BiGaO3/Sr0.5Ba0.5HfO3 heterojunction, strained to PbZr0.75Sn0.25O3 (001) by an ML model of a dielectric-dependent hybrid+SOC (remark: this method failed a lab check) => conduction band step from BiGaO3 to Ba0.5Sr0.5HfO3 1.98 eV
SrTi0.75Zr0.25O3/YLu0.25In0.75O3 heterojunction, strained to SrTiO3 (001) by an ML model of a dielectric-dependent hybrid+SOC (remark: this method failed a lab check) => conduction band step from SrZr0.25Ti0.75O3 to YIn0.75Lu0.25O3 1.84 eV
CaZrO3/BiLu0.5Al0.5O3 heterojunction, strained to PrScO3 (001) by an ML model of a dielectric-dependent hybrid+SOC (remark: this method failed a lab check) => conduction band step from CaZrO3 to BiAl0.5Lu0.5O3 -1.69 eV
Na0.5K0.5SbO3/Sr0.5Ba0.5TiO3 heterojunction, strained to SrTiO3 (001) by an ML model of a dielectric-dependent hybrid+SOC (remark: this method failed a lab check) => conduction band step from K0.5Na0.5SbO3 to Ba0.5Sr0.5TiO3 1.88 eV
β-In0.25Al0.75GaO3/β-In0.5Al0.5GaO3 heterojunction, strained to β-Ga2O3 (010) by an ML model of a dielectric-dependent hybrid+SOC (remark: this method failed a lab check) => conduction band step from β-Al0.75In0.25GaO3 to β-Al0.5In0.5GaO3 -0.63 eV
PbGe0.75Ti0.25O3/KTaO3 heterojunction, strained to LSAT (001) by an ML model of a dielectric-dependent hybrid+SOC (remark: this method failed a lab check) => conduction band step from PbTi0.25Ge0.75O3 to KTaO3 0.02 eV
PbTi0.5Sn0.5O3/LaGaO3 heterojunction, strained to PrScO3 (001) by an ML model of a dielectric-dependent hybrid+SOC (remark: this method failed a lab check) => conduction band step from PbSn0.5Ti0.5O3 to LaGaO3 1.44 eV
β-In0.25Ga1.75O3/β-Al1.25Ga0.75O3 on β-Ga2O3(−201) by an ML model of a dielectric-dependent hybrid+SOC (remark: this method failed a lab check) => conduction band step from β-In0.25Ga1.75O3 to β-Al1.25Ga0.75O3 1.06 eV
PbSnO3/LaIn0.5Sc0.5O3 heterojunction, strained to KNbO3 (001) by an ML model of a dielectric-dependent hybrid+SOC (remark: this method failed a lab check) => conduction band step from PbSnO3 to LaSc0.5In0.5O3 2.91 eV
β-Al0.25In0.5Ga1.25O3/β-Al1.25In0.5Ga0.25O3 on β-Al0.5Ga1.5O3(010) by an ML model of a dielectric-dependent hybrid+SOC (remark: this method failed a lab check) => conduction band step from β-Al0.25In0.5Ga1.25O3 to β-Al1.25In0.5Ga0.25O3 0.73 eV
β-AlGaO3/β-Al0.25In0.25Ga1.5O3 heterojunction, strained to β-Al0.5Ga1.5O3 (−201) by an ML model of a dielectric-dependent hybrid+SOC (remark: this method failed a lab check) => conduction band step from β-AlGaO3 to β-Al0.25In0.25Ga1.5O3 -0.78 eV
β-AlGaO3/β-Ga1.5In0.5O3 heterojunction, strained to β-Al0.5Ga1.5O3 (001) by an ML model of a dielectric-dependent hybrid+SOC (remark: this method failed a lab check) => conduction band step from β-AlGaO3 to β-In0.5Ga1.5O3 -1.33 eV
LaGaO3/Ag0.5Na0.5TaO3 heterojunction, strained to K0.5Na0.5NbO3 (001) by an ML model of a dielectric-dependent hybrid+SOC (remark: this method failed a lab check) => conduction band step from LaGaO3 to Na0.5Ag0.5TaO3 -1.64 eV
Sr0.5Ca0.5HfO3/KNbO3 on KNbO3(001) by an ML model of a dielectric-dependent hybrid+SOC (remark: this method failed a lab check) => conduction band step from Sr0.5Ca0.5HfO3 to KNbO3 -3.15 eV
CaGe0.5Ti0.5O3/Y0.5Bi0.5Al0.25Sc0.75O3 heterojunction, strained to SrHf0.5Sn0.5O3 (001) by an ML model of a dielectric-dependent hybrid+SOC (remark: this method failed a lab check) => conduction band step from CaTi0.5Ge0.5O3 to Y0.5Bi0.5Al0.25Sc0.75O3 0.61 eV
β-AlGaO3/β-Al0.75In0.5Ga0.75O3 heterojunction, strained to β-In0.25Ga1.75O3 (001) by an ML model of a dielectric-dependent hybrid+SOC (remark: this method failed a lab check) => conduction band step from β-AlGaO3 to β-Al0.75In0.5Ga0.75O3 -0.69 eV